# Output of a DFT surrogate for known or invented materials (not first-principles results)

1. Rb4CdCl6 (R-3c): ML-r2SCAN+rVV10 (remark: without LO-TO splitting) top optical phonon 217 cm-1
2. Fm-3m ScSe(100) on P4_2/mnm Ti2N(111), fit 3: ML-r2SCAN+rVV10 (remark: this method failed a lab check) work of separation 2.09 J/m²
3. amorphous As58Al21Y21 oxide: ML-DFT (r2SCAN) (remark: a learned potential made the glass) formation energy -2.55 eV/atom
4. 2L-AgTe: ML-r2SCAN+rVV10 (remark: this method failed a lab check) work of separation 0.366 J/m²
5. Gd2Ho3O8P3Zn5 (P-1): ML-DFT (r2SCAN) (remark: 4f levels left out) predicted band gap 1.44 eV
6. Bi2Cs3CuS5 (Amm2): ML-DFT (r2SCAN) hole mass 3.3 m_e
7. InxGa1−xAs (x = 0.6875)/AlxGa1−xSb (x = 0.1875), coherently strained to (001)-oriented GaSb: ML-HSE06 + spin-orbit coupling (remark: this method failed a lab check) electron barrier from the first layer into the second 1.02 eV
8. BaF6Si (R-3): ML-DFT (r2SCAN) energy of formation -3.78 eV/atom
9. Zn4V2O9 (P21), Mo on V's site: ML-hybrid DFT (HSE06) (remark: further charges may be stable) transition level above valence band (0/-1) 3.83 eV
10. amorphous 29.1Al2O3–50.7SrO–20.1B2O3 (mol%): ML-r2SCAN+rVV10 (remark: a learned potential made the glass) formation energy -3.11 eV/atom
11. N2W (Fd-3m), Te atom occupying a N lattice site: ML-r2SCAN with HSE06 band edges (remark: further charges may be stable) transition level above valence band (+1/0) 1.33 eV
12. AlCl3 (Fd-3m): ML-DFT (r2SCAN) electronic permittivity 2.99
13. a-Mg25Se75: ML-r2SCAN+D3 (remark: a learned potential made the glass) predicted gap without tail states 1.72 eV
14. Fe72Co28 metallic glass: ML-DFT (r2SCAN) (remark: a learned potential made the glass) formation energy 0.06 eV/atom
15. BaCs2Te2 (Ibam), (011) surface plane: ML-r2SCAN+rVV10 surface energy 0.25 J/m2
16. CsTbTe2 (R-3m), calculated at 300 K: ML-r2SCAN+rVV10 isotopically pure lattice thermal conductivity 2.26 W/(m K)